These calculated values have been blurred a little, so none is exact.

Approximate DFT-r2SCAN puts the partition energy (inside In0.5Al0.5P less inside In0.5Ga0.5P) for Fe_Al, Fe_Ga or Fe_In at the In₀.₅Al₀.₅P/In₀.₅Ga₀.₅P(001) interface (1.55×10¹⁴ cm⁻²) at -0.03 eV.
Within the approximate DFT-HSE06 approximation, the binding energy (positive if they attract) (Fermi level at the valence band's top) for the vacancy–vacancy complex (VGe–VGe) in zinc-blende Si₀.₅Ge₀.₅ (F4̄3m, alloy with ordered site occupancy) (remark: v_Ge–v_Ge(0) can rearrange into a lower defect; v_Ge(0) can rearrange into a lower defect) takes the value 1.4 eV.
Here the segregation energy from the bulk for Ga for Ge in plane 5 (site 3, with 1 Ge and 3 Si as neighbours) at a contact of amorphous Ti0.50(Si,Ge)0.50 on Si0.5Ge0.5, sample 13 is given by approximate r2SCAN (VASP, relaxed) as -0.17 eV.
The entry for monoclinic magnesium metagermanate (110) on tetragonal digallium pentatelluride (121) records the approximate r2SCAN+rVV10 with HSE06 band edges conduction offset (film less substrate) as about 0.2 eV.
If you need the energy relative to the main interface site (in place of Ge, in the first atomic layer of Si0.25Ge0.75) for the Ge/Si₀.₂₅Ge₀.₇₅(001) heterojunction with an interfacial Ge or Si atom replaced by In (1.59×10¹⁴ cm⁻²) (remark: the alloy is an ordered stand-in), approximate DFT-r2SCAN gives 0.07 eV.
When Ba on Hf's site next to Ta on Hf's site in monoclinic HfO2 (P21/c) is treated with approximate PBE0, the transition level above valence band (-1/-2) is 4.89 eV.
Going by approximate HSE06 + spin-orbit coupling, the electron barrier from the first layer into the second for the magnesium selenide/zinc selenide heterojunction grown on Hg₀.₀₆₂₅Cd₀.₉₃₇₅S(001) should be about -0.6 eV.
Density functional theory with approximate r2SCAN (Ansatz, on VASP's structure) puts the segregation energy from the bulk for As for Si in plane 4 (site 4, with 4 Si as neighbours) at a contact of amorphous Ti0.50Si0.50 on Si, sample 14 at -0.1 eV.
Going by approximate DFT-r2SCAN, the top of the highest hop in which the guest moves for O-vacancy-assisted migration of O-site S in rhombohedral lanthanum aluminate (R3̄c, doubly positive) should be about 1.13 eV.
For the F–H complex (F_O–Hᵢ) in theta-alumina (C2/m), we find the approximate DFT-HSE06 metastable transition level below conduction band (-1/-2) to be 0.36 eV.
In approximate r2SCAN+rVV10 with HSE06 band edges, the valence offset (film less substrate) associated with tetragonal zinc phosphide (100) on tetragonal copper gallium diselenide (110) is about 0.55 eV.
Based on approximate HSE06 + spin-orbit coupling, the hole barrier from the first layer into the second for Si0.78125Ge0.15625Sn0.0625/Ge on Si0.5Ge0.5(001) is estimated at about -0.6 eV.
Next is tin sitting on aluminum or gallium sites where the Al₀.₅Ga₀.₅As layer meets the underlying GaAs(001) (0.78×10¹⁴ cm⁻²), where approximate DFT-r2SCAN puts the segregation energy (from the interior of Al0.5Ga0.5As) at about 0.0 eV.
Checked the approximate r2SCAN+rVV10 with HSE06 band edges hole barrier from the lower sheet into the upper for HfS2 on BiTeCl (remark: this method failed a lab check: barrier for holes) and got about -0.6 eV.
At the approximate DFT-r2SCAN level, the energy relative to the main interface site (in place of Ga, in the fourth atomic layer of In0.5Ga0.5P) for Be_Al, Be_Ga or Be_In at the In₀.₅Al₀.₅P/In₀.₅Ga₀.₅P(001) interface (1.55×10¹⁴ cm⁻²) is about -0.07 eV.
For the binding energy (positive if they attract) (between neutral defects) of a vacancy of Sn next to interstitial H in rutile SnO2 (P42/mnm) (remark: the host may rearrange around v_Sn–H_i(0); v_Sn–H_i can rearrange into a lower defect; v_Sn(0) can rearrange into a lower defect; the host may rearrange around v_Sn(0); v_Sn can rearrange into a lower defect), approximate DFT-HSE06 yields 3.6 eV.
Turning to lead occupying Ge or Si lattice sites at the interface of Si₀.₅Ge₀.₅ on (111)-oriented silicon (0.65×10¹⁴ cm⁻²) (remark: the alloy is an ordered stand-in), the approximate DFT-r2SCAN shift of the band offsets (Si0.5Ge0.5 less Si) amounts to 0.01 eV.
